ML estimates for possibly hypothetical materials:

Calculations on bilayer MnAs<sub>2</sub>Te<sub>4</sub> with ML-r2SCAN+rVV10 (remark: this method failed a lab check) yield an interlayer separation energy of 0.33 J m-2. Calculations on Mo(110) on top of ZrSi<sub>2</sub>(111) with ML-r2SCAN+rVV10 (remark: this method failed a lab check) yield a work of separation (WoS) of 4.0 J m-2. With ML-r2SCAN, we obtain for amorphous P<sub>0.76</sub>Si<sub>0.24</sub>O<sub>1.94</sub>N<sub>0.29</sub> (remark: a learned potential made the glass) a static relative permittivity of 4.8. With ML-r2SCAN+rVV10 with HSE06 band edges, we obtain for a V<sub>B</sub> center in SnB<sub>4</sub>S<sub>7</sub> (space group No. 31) (at the chemical potential limit most favorable to the defect) (remark: further charges may be stable) a formation energy with the Fermi level at midgap of 1.1 eV. With ML-r2SCAN, we obtain for Mg<sub>8</sub>Bi (space group No. 139) an electron-phonon resistivity at 300 K of 13 uOhm cm. With ML-r2SCAN, we obtain for AgHfO(PO<sub>4</sub>) (space group No. 15) a predicted bandgap energy of 3.2 eV. Calculations on the β-AlGaO<sub>3</sub>/β-Al<sub>1.5</sub>In<sub>0.25</sub>Ga<sub>0.25</sub>O<sub>3</sub> heterojunction (substrate: β-Al<sub>0.5</sub>Ga<sub>1.5</sub>O<sub>3</sub>(001)) with an ML model of a dielectric-dependent hybrid + spin-orbit coupling (remark: this method failed a lab check) yield a conduction-band edge of β-Al<sub>1.5</sub>In<sub>0.25</sub>Ga<sub>0.25</sub>O<sub>3</sub> above that of β-AlGaO<sub>3</sub> of -0.1 eV. With ML-r2SCAN, we obtain for the (211) surface of AcOsGe3 (space group Pm-3n) a WF of 3.8 eV. With ML-r2SCAN+rVV10, we obtain for the Mg<sub>3</sub>Au<sub>4</sub>In(01-18) surface (space group No. 166) a WF of 4.3 eV. With ML-HSE06, we obtain for H vacancy in Na2YAlH12Ru2 (space group C2) (remark: further charges may be stable) a charge-state transition level (0/-1) referenced to the VBM of 2.8 eV. Calculations on the magnesium aluminum oxide(110) surface (space group No. 227) (from the bulk band edges) with ML-r2SCAN yield an ionization potential (IP) of 7.1 eV. Calculations on Ra<sub>2</sub>MgCoO<sub>6</sub> (space group No. 225) with ML-HSE06 yield a predicted bandgap energy of 1.1 eV.